Surrogate-model predictions

Formula; Theory; Remark; Result
Pm-3m ScAl3(110) on P4/mbm Nb3Si2(110); estimated r²SCAN+rVV10; -; work per unit area to separate the interface into two free surfaces 3.5 J m-2
HfW2(111)/RuTe2(111); estimated r²SCAN+rVV10; this method failed a lab check: work of separation; work per unit area to separate the interface into two free surfaces 3.8 J m-2
R-3m KDyS2(0001) on R-3m RbLuS2(0001); estimated r²SCAN+rVV10; -; work per unit area to separate the interface into two free surfaces 1.3 J m-2
TbHg(100)/ZnV2O6(201); estimated r²SCAN+rVV10; this method failed a lab check: work of separation; work per unit area to separate the interface into two free surfaces 3.5 J m-2
C2/m TaSb2(10-1) on Fm-3m Ir(110); estimated r²SCAN+rVV10; -; work per unit area to separate the interface into two free surfaces 3.4 J m-2
TiRu(100)/Ta2C(0001); estimated r²SCAN+rVV10; -; work per unit area to separate the interface into two free surfaces 5.5 J m-2
TiAl(101)/TiB(101); estimated r²SCAN+rVV10; this method has passed no lab check, and failed one on pairs that react; reversible work per unit area to separate the interface into two free surfaces 3.7 J m-2
Pm-3m LaSn3(110) on Fm-3m Al(100); estimated r²SCAN+rVV10; -; work per unit area to separate the interface into two free surfaces 1.3 J m-2